Approximate values from a learned model for materials that may not exist:

When the (101) CuB2O4 surface (No. 122) is calculated with ML-r2SCAN meta-GGA, the ionization potential is 6.76 eV.
When the (20-1) CrUBr6 surface (No. 12) is calculated with ML-r2SCAN+U+rVV10, the ionization potential is 6.16 eV.
We ran ML-r2SCAN meta-GGA on the (10-11) Li4Al3Te6I surface (No. 146) and found that its ionization potential is 5.62 eV.
When the (100) CuNbO3F surface (No. 14) is calculated with ML-r2SCAN+rVV10, the ionization potential is 7.54 eV.
We ran ML-r2SCAN meta-GGA on the (100) SrHfGe2O6 surface (No. 15) and found that its ionization potential is 5.96 eV.
When the (101) CdZrSnS4 surface (No. 74) is calculated with ML-r2SCAN+rVV10, the ionization potential is 4.51 eV.
We ran ML-r2SCAN+rVV10 on the (010) Cs3LuI6 surface (No. 5) and found that its ionization potential is 5.79 eV.
We ran ML-r2SCAN+rVV10 on the (001) Tl2Bi4O7 surface (No. 12) and found that its ionization potential is 4.97 eV.
We ran ML-r2SCAN meta-GGA on the (010) Pr3OsO7 surface (No. 63) (remark: 4f levels left out) and found that its ionization potential is 3.97 eV.
When the (010) surface of LaB2AlN4 (Ima2) is calculated with ML-r2SCAN+rVV10, the ionization potential is 4.46 eV.
When the (112) surface of Y2Cu2O5 (Pmmn) is calculated with ML-r2SCAN meta-GGA, the ionization potential is 4.87 eV.
When the (013) KNbTeO6 surface (No. 74) is calculated with ML-r2SCAN meta-GGA, the ionization potential is 5.26 eV.
When the (001) Li2I3 surface (No. 12) is calculated with ML-r2SCAN+rVV10, the ionization potential is 6.39 eV.
We ran ML-r2SCAN+rVV10 on the (011) Rb2PdTe2 surface (No. 71) and found that its ionization potential is 3.43 eV.
We ran ML-r2SCAN+rVV10 on the (10-1) Zn8V2ON8 surface (No. 2) and found that its ionization potential is 4.93 eV.
When the (101) LaY3V4O16 surface (No. 21) is calculated with ML-r2SCAN meta-GGA, the ionization potential is 7.14 eV.